A fitted model's guesses for materials that may not exist:

Within ML-r2SCAN meta-GGA, Ni3Sb2Te2 (C2/m, #12) is found to have a volume of 19.8 Å³/atom.
Within ML-HSE06+SOC, an InAs/GaAs heterostructure on GaAs0.625Sb0.375(001) is found to have an estimated first layer's gap of 0.329 eV.
Within ML-r2SCAN meta-GGA, NbFePt2 intermetallic (P4/mmm, #123) is found to have an interband ε2 (0.75 eV) of 44.4.
C18H48Zn4Sn (P-1, #2) was studied in ML-r²SCAN+rVV10, where its density equals 1.67 g/cm³.
C15H12INO2 (C2, #5) was studied in ML-r²SCAN+rVV10 shifted to the HSE06 gap, where its direct absorption at 589 nm equals 0.0 per μm.
Within ML-r²SCAN+rVV10 shifted to the HSE06 gap, C10H10AuCl5O2 (Ibam) is found to have a refractive index at 589 nm (along c) of 1.94.
Hf3O2(SO3) (Cmc21, #36) was studied in ML-r²SCAN+rVV10, where its distance to the next valence band equals 0.117 eV.
Within ML-r2SCAN meta-GGA, Sr2Ru3IrGe4 (C2) is found to have a unscreened plasma energy of free electrons of 3.08 eV.
Within ML-r²SCAN+rVV10 shifted to the HSE06 gap, vacancy-ordered double perovskite Cs2RuBr6 is found to have an efficiency of an ideal solar cell 0.5 μm thick by direct absorption of 17.3 %.
Within ML-r²SCAN+rVV10, Ba2Cd7SbPb14Br43 (P-31m, #162) is found to have an electron mass (along c) of 0.80 m_e.
Within ML-r2SCAN meta-GGA, MgTiPt2Bi2 intermetallic (I-42d, #122) is found to have a birefringence of 0.033.
Within ML-r²SCAN+rVV10 and r²SCAN, GeTeMo4S10 (C2/c, #15) is found to have an electron polaron binding of 8 meV.